Estimates for ideal, clean interfaces

At the estimated r²SCAN+rVV10 level, cubic Co(100) on a hexagonal CdBr<sub>2</sub>(0001) [4H polytype] substrate (remark: this method failed a lab check: work of separation) shows a work of separation of 0.42 J/m².
At the estimated r²SCAN+rVV10 level, hexagonal Be(0001) on a rhombohedral PtCoO<sub>2</sub>(0001) substrate shows a work of separation of 6.37 J/m².